La2O3-B2O3-Sc2O3 glass (molar ratio 70:24:6) | ML-r2SCAN with HSE06's shift (remark: a learned potential made the glass; this method failed a lab check) | estimated optical gap E_opt from Tauc extrapolation 5.3 eV
tetragonal Ag2BaGeS4(110) covered by hexagonal LaSeF(10-10) | ML-r2SCAN+rVV10 with HSE06 band edges | valence-band edge of the film above that of the substrate -0.9 eV
ZnTcO3 (R3c), (10-11) surface | ML-r²SCAN | specific surface energy 1.5 J m⁻²
single-layer HfSe2 supported on TaC(100) | ML-r2SCAN+rVV10 | unrelaxed W_sep 0.9 J m⁻²
AgCu4U (F-43m), (311) surface plane | ML-r²SCAN | ΔE_S* (r2SCAN) -2.8 eV
Cs2KFe(CN)6 (dicesium potassium ferricyanide) (P2) | ML-r2SCAN and HSE06 | ε(0) 5.4
Zn3Mn/SiO2 | ML-r²SCAN (remark: a learned potential made the glass) | rigid work of separation 0.1 J m⁻²
InIr4La8 (C2/m) | ML-r²SCAN | plasma energy ħω_p 2.1 eV
H2CdHfO4 (P63/mmc) | ML-r²SCAN | modulus of rigidity (G) 34 GPa
zinc-blende strontium monosulfide, (210) surface plane | ML-r2SCAN+rVV10 | specific surface energy 0.7 J m⁻²
BeSe (F-43m), Li on Be's site | ML-r2SCAN with HSE06 band edges (remark: further charges may be stable) | trap level Et − Ev (0/1-) 0.5 eV
orthorhombic KO(110) covered by rhombohedral BaGeF6(11-20) | ML-r2SCAN+rVV10 with HSE06 band edges | valence-band edge of the film above that of the substrate -5.7 eV
Au3CeCa (Cmcm) | ML-r²SCAN | bulk modulus B 67 GPa
SnAu5PtRb6Sb3 (P2_1) | ML-r2SCAN+rVV10 | formation energy per atom -0.5 eV/atom
MoCoCr (P6_3/mmc) | ML-GGA-PBEsol | resistivity ρ at 300 K 38 μΩ-cm
Gd3ONS2 (C2/m) | ML-r²SCAN | isotope-pure κph at T = 300 K, averaged over directions (BTE, r2SCAN) 6 W/(m·K)